Approximate values: calculated results with some random noise added.

Checked the approximate r2SCAN with HSE06 band edges p-type Schottky barrier for Pt3In on InGaAs2(001) (remark: this method failed its lab check) and got about 0.87 eV.
Note that the approximate DFT-r2SCAN lowest obtained energy ΔE_min at 4.71 Å defect spacing and charge +2, measured from the closest-pair configuration for a substitutional Sb dopant next to a substitutional Sb dopant in Ge is -0.3 eV.
Property: E_seg at the most stable site; system: W in Pd at 600 K; approximate DFT-r2SCAN value: about -0.4 eV.
Within the approximate r2SCAN+rVV10 with HSE06 band edges approximation, the valence-band edge of the bottom layer above that of the top layer for SnSe2 on Mo0.25W0.75S2 (remark: this method failed a lab check: barrier for holes) takes the value about 0.69 eV.
Evaluating the grain boundary segregation energy per defect for a Σ5 (210) CSL boundary in Ir with S-for-Ir substitution at the large-volume site with approximate HSE06 (VASP, on a learned potential's structure, coarse mesh) gives -2.84 eV.
Applied to the cubic KI (110)/cubic In2O3 (110) heterointerface, approximate r2SCAN+rVV10 with HSE06 band edges gives the conduction-band edge of the film above that of the substrate as about 2.7 eV.
System: La on Hf's site next to La on Zr's site in HfZrO4 (Pc, an ordered alloy) (remark: the host may rearrange around La_Hf–La_Zr(+1)); functional: approximate DFT-r2SCAN; (+1/0) charge transition level above the VBM: 0.17 eV.
Our approximate r2SCAN+rVV10 with HSE06 band edges estimate of the conduction-band edge of the film above that of the substrate for the cubic GaN (100)/orthorhombic Ba2PdF6 (100) heterointerface is about 0.22 eV.
The approximate r2SCAN with HSE06 band edges functional places the p-type Schottky barrier for the crystalline CuRe/amorphous Al2O3 interface, interfacial oxygen 2 nm⁻² (remark: a learned potential made the glass; doubtful) at 3.66 eV.
For Ca at the Zr position next to Ca at the Zr position in monoclinic ZrO2 (P2_1/c) (remark: the host may rearrange around Ca_Zr–Ca_Zr(+1); a lower state of Ca_Zr–Ca_Zr(+1) may be missing; the host may rearrange around Ca_Zr(0)), we find the approximate DFT-HSE06 binding energy Eb ((Ca_Zr–Ca_Zr)^{+1} from Ca_Zr^{0} + Ca_Zr^{0} + h⁺, energy released on pairing) to be about 0.86 eV.
